{"compound": "Cs2KAuGe4", "space_group": "Pmmn, orthorhombic", "method": "ML-r2SCAN", "predicted band gap Eg [eV]": 1.08}